Ba₂CaSnS₄(001) (space group P2/m, no. 10) (from the bulk band edges) was studied in ML-HSE06 hybrid DFT, where its ionization potential (IP) equals 2.74 eV. amorphous Si13As10Te77 was studied in an ML model of a learned potential, where its dens. equals 5.14 g/cc. Within ML-r2SCAN meta-GGA, FeGaTe₄ (space group P2/m, no. 10) is found to have a bulk elastic modulus of 28.7 GPa. BaIrTeO₆ (space group P312, no. 149) was studied in ML-r2SCAN meta-GGA, where its predicted bandgap equals 0.40 eV. Within ML-r2SCAN meta-GGA, SrCu(ZrO₃)₂ (space group Pmc2₁, no. 26) is found to have an optical dielectric constant of 4.98. Within ML-r2SCAN meta-GGA, AcMn₁₂Ge₂As₉ (space group Pnnm, no. 58) is found to have a formation energy from the elements of -0.48 eV/atom. the BaTiO₃ (100) (Amm2)/GeSb₂Te₄ (0001) (R3̄m) heterojunction, coincidence cell 2 was studied in ML-r2SCAN+rVV10 with HSE06 band edges, where its VBO (BaTiO₃ − GeSb₂Te₄) equals -2.25 eV. Within ML-HSE06 hybrid DFT, Al₀.₅₂Si₀.₃₉Sc₀.₀₉Ox glass (remark: a learned potential made the glass) is found to have a predicted band gap Eg including band-tail states of 5.60 eV. Within ML-r2SCAN+rVV10, C16H8F3NTe3 (space group P-1) is found to have a conduction-band effective mass of 2.8 m_0. Within ML-r2SCAN+rVV10 with HSE06 band edges, a film of Au (100) (Fm3̄m) on Rb₂O (100) (Fm3̄m), coincidence cell 2 (remark: this method failed a lab check) is found to have a Schottky barrier to the conduction band of 2.11 eV. The (121) surface of MoRh2B4 (space group Immm) was studied in ML-r2SCAN meta-GGA, where its E_ads(O) from r2SCAN equals -0.96 eV. rutile-type rhenium(IV) oxide(110) was studied in ML-r2SCAN meta-GGA, where its E_ads(H) from r2SCAN equals -1.03 eV.